Calculated results with some random noise added

We ran approximate HSE06 on substitutional Y on the Zr site neighboring substitutional La on the Hf site in HfZrO₄ (Pc, #7) (long-range-ordered alloy) (remark: the host may rearrange around La_Hf–Y_Zr(+2); the host may rearrange around La_Hf–Y_Zr(+1)) and found that its transition level above valence band (+2/+1) is 1.01 eV.
When B migration by the interstitial mechanism in Ge (Fd-3m) (diamond-cubic, charge +1) is calculated with approximate r2SCAN, the migration barrier (in all three dimensions) is 0.67 eV.
When substitutional vanadium on the Si site neighboring substitutional F on the C site in 4H-SiC is calculated with approximate HSE06, the binding energy (positive if they attract) (F_C(+3) + vanadium_Si(0) → F_C–vanadium_Si(+3)) is 0.87 eV.
We ran approximate HSE06 on Sb migration by the interstitial mechanism in Si3N4 (P63/m) (β-phase, charge +1) and found that its migration barrier (along [0 0 1]) is 0.16 eV.
We ran approximate HSE06 on Li on Al's site next to a vacancy of N in wurtzite AlN (P63mc) and found that its binding energy (positive if they attract) (Li_Al(-1) + v_N(+1) → Li_Al–v_N(0)) is 2.42 eV.
We ran approximate HSE06 on a sulfur divacancy in cubic ZnS and found that its binding energy (positive if they attract) (v_S(0) + v_S(+2) → v_S–v_S(+2)) is 0.83 eV.
When an O self-interstitial neighboring substitutional Sn on the In site in bixbyite In₂O₃ is calculated with approximate HSE06, the binding energy (positive if they attract) (Sn_In(+1) + O_i(+1) → Sn_In–O_i(+2)) is -0.25 eV.
We ran approximate HSE06 on substitutional C on the O site in polar orthorhombic HfO₂ (Pca2₁, #29) and found that its transition level above valence band (+2/+1) is 2.9 eV.
When a selenium divacancy in ZnSe is calculated with approximate HSE06, the binding energy (positive if they attract) (v_Se(+2) + v_Se(+2) → v_Se–v_Se(+4)) is -1.32 eV.
When Mg on Al's site next to a vacancy of Al in theta-Al2O3 (C2/m) is calculated with approximate HSE06 (remark: Mg_Al–v_Al can rearrange into a lower defect), the transition level above valence band (-1/-2) is 1.41 eV.
We ran approximate HSE06 on Al on C's site next to As on C's site in C (Fd-3m) and found that its binding energy (positive if they attract) (Al_C(-1) + As_C(+1) → Al_C–As_C(0)) is -0.5 eV.
When N on O's site next to a vacancy of Ga in InGaZnO4 (P2/m) (an ordered alloy) is calculated with approximate HSE06 (remark: the host may rearrange around N_O–v_Ga(+1); the host may rearrange around v_Ga(0); v_Ga can rearrange into a lower defect), the binding energy (positive if they attract) (N_O(+1) + v_Ga(0) → N_O–v_Ga(+1)) is 5.58 eV.
We ran approximate HSE06 on Mg on Ga's site next to a vacancy of Ga in wurtzite GaN (P63mc) (remark: Mg_Ga–v_Ga(-4) may not be converged; Mg_Ga–v_Ga can rearrange into a lower defect) and found that its transition level above valence band (-3/-4) is 3.1 eV.
When substitutional Mg on the Ga site neighboring substitutional Be on the Ga site in monoclinic Ga₂O₃ is calculated with approximate HSE06 (remark: the host may rearrange around Be_Ga–Mg_Ga(+1)), the transition level above valence band (+1/0) is 0.96 eV.
We ran approximate HSE06 on Hf on Si's site next to Mg on Si's site in alpha-quartz SiO2 (P3221) (remark: the host may rearrange around Hf_Si–Mg_Si(0); the host may rearrange around Mg_Si(0)) and found that its binding energy (positive if they attract) (between neutral defects) is 2.46 eV.
When an In-site vacancy neighboring substitutional Zn on the In site in InP is calculated with approximate HSE06 (remark: Zn_In–v_In(0) can rearrange into a lower defect; the host may rearrange around Zn_In–v_In(0); Zn_In–v_In can rearrange into a lower defect; v_In(0) can rearrange into a lower defect; the host may rearrange around v_In(0); v_In can rearrange into a lower defect), the binding energy (positive if they attract) (Fermi level at the valence band's top) is 2.03 eV.
When interstitial Hf (Hfᵢ) diffusion in SiGe (F4̄3m, #216) (ordered zinc-blende, singly positive, unpaired electrons: 3) is calculated with approximate r2SCAN (remark: If the spin changes on the way, to 1 unpaired electrons, the barrier in r2SCAN could be as low as 1.88 eV; If the spin changes on the way, to 1 unpaired electrons, the barrier in HSE06 could be as low as 1.95 eV), the migration barrier (in all three dimensions) is 1.97 eV.